* triclinic GaAsTeSe3 (P1, no. 1): ML-r2SCAN+rVV10 elastic shear modulus 14.2 GPa
* MoN-terminated MoN(11−20)–Cu3Au(111) interface: ML-r2SCAN+rVV10 (remark: this method failed a lab check) work of interfacial separation per unit area 2.73 J/m^2
* ZrZn2 deposited on O-terminated diamond(111): ML-r²SCAN interface energy E_int -5.32 J/m^2
* β-Al0.75Ga1.25O3/β-AlGaO3 on β-Al1.25Ga0.75O3(010): an ML model of a dielectric-dependent hybrid with spin–orbit coupling (remark: this method failed a lab check) electron barrier from β-Al0.75Ga1.25O3 into β-AlGaO3 0.33 eV
* triclinic BaTe4O10 (P-1, no. 2): ML-r2SCAN, quasi-harmonic to first order r2SCAN-calculated average linear thermal expansivity at T = 300 K 11.8 ppm/K
* Nd2ScInO6 (P31m): ML-r2SCAN+rVV10 electron effective mass m* 0.55 m₀
* amorphous Ni62Mg38 oxide: ML-r2SCAN with HSE06's shift (remark: a learned potential made the glass; this method failed a lab check) predicted Tauc gap energy E_T 3.95 eV
* orthorhombic Th2PN2H(010) (Cmcm, no. 63): ML-r²SCAN surface energy 0.68 J/m^2
* La5HfZrTi5Zn8 (Amm2): ML-r²SCAN formation energy -0.15 eV atom⁻¹
* orthorhombic GaAg3In3 (Pmmn, no. 59): ML-r²SCAN bare plasma frequency ω_pl 6.24 eV
* amorphous Zr-Sr-Al-O (cation ratio Zr:Sr:Al = 64:23:13): ML-r2SCAN+rVV10 (remark: a learned potential made the glass) energy of formation ΔE_f -3.55 eV atom⁻¹
* rhombohedral In3FeO6 (R-3, no. 148), one indium and one iron atom with their lattice sites swapped, charge: 0: ML-r²SCAN formation energy of a close antisite pair 0.23 eV
* VTe2–1L-antimonene interface: ML-r2SCAN+rVV10 unrelaxed work of adhesion 0.24 J/m^2
* amorphous phosphorus-hydrogen (39 at.% P and 61 at.% H, ρ = 2.395 g/cm³): ML-r2SCAN+rVV10 (remark: a learned potential made the glass) energy of formation ΔE_f 0.17 eV atom⁻¹
* rhombohedral Ir3ScO6 (R-3, no. 148), Y substitutional on O (Y_O): an ML model of the study of a defect (r2SCAN, against HSE06's band edges) (remark: further charges may be stable) defect formation enthalpy at mid-gap E_F under the growth conditions most favourable to the defect 5.74 eV
* GaSb/Al0.75Ga0.25As0.5Sb0.5 interface on a (001) InP substrate: ML-HSE06 with spin–orbit coupling (remark: this method failed a lab check) electron barrier from GaSb into Al0.75Ga0.25As0.5Sb0.5 0.06 eV
* Sb in Rh at 600 K: ML-r²SCAN free energy of grain boundary segregation -0.67 eV
* tetragonal Ca2AuMg7 (P-4m2, no. 115), one gold and one magnesium atom with their lattice sites swapped, charge: 0: ML-r²SCAN formation energy of a close antisite pair 0.06 eV
* K8NiI6 (P4/mmm), neutral I vacancy, I-rich: ML-r2SCAN+rVV10 formation energy 3.52 eV
* monoclinic ZnCr6Ge2O16 (Pm, no. 6): ML-r2SCAN+U bare plasma frequency ω_pl 0.41 eV
* amorphous Co76Ca24 oxynitride with 18% N: ML-r2SCAN+rVV10 (remark: a learned potential made the glass) energy of formation ΔE_f -1.62 eV atom⁻¹
* trigonal BaAcAsO5(10-14) (P3121, no. 152): ML-r²SCAN ionization potential 5.74 eV
* AgZn deposited on GaN(10-10): ML-r²SCAN interface energy E_int 1.37 J/m^2
* monoclinic CuSnBr3(31-1) (C2/m, no. 12): ML-r2SCAN+rVV10 ionization potential 5.42 eV
* monoclinic TlSbO2 (C2/c, no. 15): ML-r2SCAN+rVV10 electron effective mass m* 0.45 m₀
* rhombohedral HgIn(10-14) grown on tetragonal MoSi2(001): ML-r2SCAN+rVV10 (remark: this method failed a lab check) interface separation energy 1.71 J/m^2
* BaF2(111)–CuZn(110) interface: ML-r2SCAN+rVV10 with HSE06 band edges electron Schottky barrier 3.46 eV
* Y6Tm12ZnIn15Cu2 (Cmcm): ML-r²SCAN bare plasma frequency ω_pl 2.06 eV
* cubic Co2FeAl(110) grown on orthorhombic Ca3SiO(110), lattice match 3: ML-r2SCAN+rVV10 (remark: this method failed a lab check) interface separation energy 1.76 J/m^2
* monoclinic Ca5Te (C2/m, no. 12): ML-r²SCAN elastic shear modulus 12.3 GPa
* monoclinic LaAl2P3 (Cc, no. 9): ML-r²SCAN r2SCAN electronic dielectric constant 10.0
* orthorhombic Cs2P2S6 (Immm, no. 71): ML-r2SCAN and r2SCAN+rVV10 ε_inf 3.68